Output of a DFT surrogate for real and hypothetical materials (not simulated directly):

We ran ML-r2SCAN with HSE06's shift on melt-quenched amorphous Ge0.46Te0.42As0.12 (remark: a learned potential made the glass; this method failed a lab check) and found that its estimated Tauc-plot optical bandgap is 0.36 eV.
We ran an ML model of a dielectric-dependent hybrid + SOC on the interface of KTa0.5Nb0.5O3 with CaSnO3, pseudomorphic on SrTiO3(001) (remark: this method failed a lab check) and found that its hole barrier from KTa0.5Nb0.5O3 into CaSnO3 is 0.62 eV.
When SrHf7Ag4Ir4 (space group Pm) is calculated with ML-DFT-r2SCAN, the plasma frequency ωp is 2.76 eV.
When Mn3SeS2 (space group Ibam) is calculated with ML-DFT-r2SCAN, the E_f is -0.99 eV per atom.
When amorphous As24Si8Se42Te26 is calculated with ML-DFT-HSE06 (remark: a learned potential made the glass), the estimated electronic band gap ignoring tail states is 1.89 eV.
We ran ML-DFT-r2SCAN on Os5Pt (130) (space group Cmmm) and found that its vacuum work function is 5.13 eV.
We ran ML-r2SCAN+rVV10 on the C–H antisite pair in C2H3KN8O2 (space group P-1) (charge: 0) and found that its antisite pair formation energy (nearby sites) is 1.29 eV.
We ran an ML model of a dielectric-dependent hybrid + SOC on β-Ga2O3/β-Al0.5In0.5GaO3 on β-Al0.25In0.25Ga1.5O3(001) (remark: this method failed a lab check) and found that its electron barrier from β-Ga2O3 into β-Al0.5In0.5GaO3 is 0.03 eV.